Rough figures, taken from calculations and perturbed at random.

As for F on O's site next to Sr on Zr's site in monoclinic ZrO2 (P21/c) (remark: the host may rearrange around F_O–Sr_Zr(+2); the host may rearrange around F_O–Sr_Zr(+1)), the E_CBM - E(2+/+) with approximate HSE06 hybrid DFT comes out at 4.6 eV.
Note on a nearest-neighbor Be(Ga)–In(Ga) pair in β-Ga2O3 (No. 12): E_CBM - E(+/0) with approximate HSE06 hybrid DFT is about 3.56 eV.
The E_CBM - E(2+/0) for interstitial H next to interstitial H in BN (F-43m), according to approximate HSE06 hybrid DFT, is 3.8 eV.
With exchange and correlation described by approximate HSE06 hybrid DFT, the E_CBM - E(2+/+) for a nearest-neighbor Se(Si)–Te(Si) pair in Si is 0.8 eV.
According to approximate HSE06 hybrid DFT, the E_CBM - E(2-/3-) for a nearest-neighbor La(Hf)–Ta(Hf) pair in HfZrO4 (No. 7, an ordered alloy) (remark: some electrons of La_Hf–Ta_Hf(-3) may be the host's own) equals about 0.9 eV.
At the approximate HSE06 hybrid DFT level, the E_CBM - E(0/-) for a nearest-neighbor N(C)–V(Si) pair in 4H-SiC (remark: N_C–v_Si can rearrange into a lower defect) is 1.99 eV.
At the approximate HSE06 hybrid DFT level, the E_CBM - E(3+/2+) for interstitial H next to interstitial N in monoclinic HfO2 (P21/c) (remark: H_i–N_i can rearrange into a lower defect) is about 3.7 eV.
The value we adopt for the approximate HSE06 hybrid DFT E_CBM - E(2-/3-) of a nearest-neighbor B(C)–V(Si) pair in 4H-SiC (remark: B_C–v_Si(-2) can rearrange into a lower defect; B_C–v_Si can rearrange into a lower defect) is about 0.0 eV.
